crystal	symmetry	theory	estimated band gap [eV]
tetragonal Sr23Ca8CrO32	P4/mmm, tetragonal	ML-r²SCAN0	4.02
Li2Co3B2	Pbam	ML-r2SCAN	0.00